Estimated by a model fitted to DFT

| formula | functional | remark | work of separation [J/m^2] |
|---|---|---|---|
| Nb5Se4 (100) [I4/m] on In2O3 (100) [Ia-3] | ML-r²SCAN+rVV10 | this method failed a lab check: work of separation | 1.4 |
| CoAl (110)/pseudobrookite-structured Ta3N5 (011) stack | ML-r²SCAN+rVV10 | this method failed its lab check | 1.6 |